Surrogate-model predictions (not first-principles results):

- La3SnC [Pm-3m]: ML-r2SCAN equivalent Debye temperature for the first phonon frequency moment 261 K